These calculated values have been blurred a little, so none is exact

ZrSiO4 in I41/amd, La on Zr's site
functional: approximate HSE06 hybrid DFT
(1+/0) charge transition level above the VBM: 0.76 eV

m-HfO2, W-vacancy pair (W_{Hf}–v_{Hf})
functional: approximate HSE06 hybrid DFT
remark: W_Hf–v_Hf can rearrange into a lower defect; v_Hf(-4) may not be converged
binding energy of the complex (isolated defects minus complex) for Fermi energy at mid-gap: 2.75 eV

cubic Y2O3 in Ia-3, Al on Y's site next to Si on Y's site
functional: approximate HSE06 hybrid DFT
remark: the host may rearrange around Al_Y–Si_Y(+3)
(3+/2+) charge transition level below the CBM: 5.25 eV

zinc-blende GaAs, Te-vacancy pair (Te_{As}–v_{Ga})
functional: approximate HSE06 hybrid DFT
remark: v_Ga can rearrange into a lower defect
binding energy of the complex (isolated defects minus complex) for Te_{As}[1+] + v_{Ga}[1-] -> (Te_{As}-v_{Ga})[0]: 1.04 eV

wurtzite BeO, diffusion of interstitial Zn, doubly positive
functional: approximate HSE06 hybrid DFT
migration energy in the (0 0 1) plane: 0.79 eV

wurtzite GaN, Be-Zn pair (Be_{Ga}–Zn_{Ga})
functional: approximate HSE06 hybrid DFT
binding energy of the complex (isolated defects minus complex) for neutral pair from neutral constituents: -0.26 eV

SnO2 in P42/mnm, C migration by the vacancy mechanism, rutile, on O's site, paired with a vacancy of O, charge 0, unpaired electrons: 2
functional: approximate r2SCAN meta-GGA
remark: At the lowest form or the saddle a carrier is only weakly bound, and spreads over much of the supercell
E_m along [0 0 1]: 2.61 eV

wurtzite AlN, O-N pair (O_{N}–N_{i})
functional: approximate HSE06 hybrid DFT
binding energy of the complex (isolated defects minus complex) for O_{N}[1+] + N_{i}[1-] -> (O_{N}-N_{i})[0]: 1.34 eV

3C-SiC in F-43m, N-vacancy pair (N_{C}–v_{Si})
functional: approximate HSE06 hybrid DFT
remark: v_Si can rearrange into a lower defect
binding energy of the complex (isolated defects minus complex) for neutral pair from neutral constituents: 2.26 eV

A-type La2O3, Hf-vacancy pair (Hf_{La}–v_{O})
functional: approximate HSE06 hybrid DFT
(2+/1+) charge transition level above the VBM: 4.65 eV

alpha-quartz SiO2, missing Si atom (v_{Si})
functional: approximate HSE06 hybrid DFT
remark: v_Si(-3) may not be converged; v_Si(-4) may not be converged
(3-/4-) charge transition level above the VBM: 5.45 eV

NiSi2 in Fm-3m, Pd migration by the vacancy mechanism, fluorite-type, on Ni's site, paired with a vacancy of Ni
functional: approximate r2SCAN meta-GGA
remark: In r2SCAN the search met a form with two or more host atoms on other elements' sites, 2.0 eV under the path's top
barrier to long-range migration in three dimensions: 3.47 eV

cubic C in Fd-3m, Be-C pair (Be_{C}–C_{i})
functional: approximate HSE06 hybrid DFT
remark: Be_C–C_i(0) has rearranged away from the named sites
binding energy of the complex (isolated defects minus complex) for Be_{C}[1-] + C_{i}[1+] -> (Be_{C}-C_{i})[0]: 6.43 eV

beta-Si3N4 in P63/m, Ge-vacancy pair (Ge_{Si}–v_{N})
functional: approximate HSE06 hybrid DFT
binding energy of the complex (isolated defects minus complex) for Ge_{Si}[0] + v_{N}[0] -> (Ge_{Si}-v_{N})[0]: 1.28 eV

zinc-blende Si0.5Ge0.5, P-O pair (P_{Si}–O_{i}), compositionally ordered alloy
functional: approximate HSE06 hybrid DFT
remark: P_Si–O_i(+1) can rearrange into a lower defect; P_Si(+1) can rearrange into a lower defect
binding energy of the complex (isolated defects minus complex) for P_{Si}[1+] + O_{i}[0] -> (P_{Si}-O_{i})[1+]: 0.25 eV

corundum Al2O3, diffusion of interstitial Cu, singly positive
functional: approximate HSE06 hybrid DFT
migration energy in the (0 0 1) plane: 1.42 eV